Surrogate-model predictions

At the ML-r²SCAN+rVV10 level, cubic BaO(100) covered by rhombohedral NaBiO3(0001) shows an interfacial work of separation of 0.67 J/m².
At the ML-r²SCAN+rVV10 level, rhombohedral LaAlO3(01-12) covered by trigonal Rb2PtC2(10-10) shows an interfacial work of separation of 1.46 J/m².
At the ML-r²SCAN+rVV10 level, C15 HfMo2(110) covered by cubic LuRh2(110) shows an interfacial work of separation of 5.71 J/m².
According to ML-r²SCAN+rVV10, tetragonal Zr3GeO8(101) covered by α-MoGe2(001) (remark: this method failed a lab check: work of separation) has an interfacial work of separation of 1.57 J/m².
According to ML-r²SCAN+rVV10, P-31c Ti6O(10-10) on P63/mmc Ti2GaN(0001) has an interfacial work of separation of 3.96 J/m².
At the ML-r²SCAN+rVV10 level, hexagonal GaN(10-10) covered by trigonal Rb2PtC2(10-10) shows an interfacial work of separation of 0.57 J/m².
At the ML-r²SCAN+rVV10 level, cubic ScPd3(111) covered by hexagonal BaAg5(0001) shows an interfacial work of separation of 2.63 J/m².
At the ML-r²SCAN+rVV10 level, monoclinic V2O5(001) covered by cubic LaRh2(111) (remark: this method failed a lab check: work of separation) shows an interfacial work of separation of 2.85 J/m².